Approximate values: calculated results with some random noise added.

The table lists the approximate r2SCAN meta-GGA average segregation energy per defect for a Σ5(310) Cu grain boundary with C at interstitial sites 1 and 2 as about -0.7 eV.
The electron barrier from the first layer into the second layer obtained with approximate HSE06 with spin–orbit coupling for a GaSb/In₀.₃₁₂₅Ga₀.₆₈₇₅As₀.₃₇₅Sb₀.₆₂₅ heterostructure (substrate: Al₀.₃₁₂₅Ga₀.₆₈₇₅Sb(001)) is about -0.45 eV.
For a system consisting of an interstitial copper impurity at the film-substrate interface of GaAs on Ge(001) (2D concentration of 1.55×10¹⁴ atoms per cm²) (remark: another sort of site lies lower), the approximate HSE06 hybrid DFT segregation energy from bulk GaAs is -0.3 eV.
Using approximate HSE06 hybrid DFT, we find that the migration barrier in the (0 0 1) plane for zinc-vacancy-assisted migration of zinc-site indium in wurtzite zinc oxide (P6₃mc, No. 186, -1 charge state) is 1.05 eV.
For Si on Y's site next to Si on Y's site in cubic Y2O3 (Ia-3) (remark: the host may rearrange around Si_Y–Si_Y(0); the host may rearrange around Si_Y–Si_Y(-2)), the approximate HSE06 hybrid DFT charge-state transition level (0/2−) under the CBM is 0.50 eV.
System: substitutional B on the Al or Ga site at the Al₀.₂₅Ga₀.₇₅N/GaN(0001) heterointerface (2D concentration of 0.71×10¹⁴ atoms per cm²); functional: approximate r2SCAN meta-GGA; shift in band alignment of Al₀.₂₅Ga₀.₇₅N with respect to GaN: 0.01 eV.
For Na migration by the interstitial mechanism in SiGe (F-43m, ordered zinc-blende, charge +1), the approximate HSE06 hybrid DFT migration barrier in all three dimensions is 1.21 eV.
Within approximate HSE06 hybrid DFT, the highest saddle-point energy for solute jumps for oxygen-vacancy-assisted migration of oxygen-site nitrogen in wurtzite zinc oxide (P6₃mc, No. 186, +1 charge state) comes to 0.7 eV.
This section concerns tetragonal Nb₃B₂(100) on a cubic Ca₃SnO(110) substrate (remark: this method failed a lab check: a barrier's change between two metals on one substrate), whose Schottky barrier height for electrons in approximate r2SCAN+rVV10 with HSE06 band edges is 0.62 eV.
Turning to Si-site B at the junction of amorphous Hf₀.₅₀Si₀.₅₀ with Si (sample no. 4, layer 1, site no. 2, local environment: 1 Hf, 3 Si), the approximate r2SCAN (Ansatz, unrelaxed, k points: 4, spin orbit: False) ΔE_seg (bulk reference) amounts to about -0.5 eV.
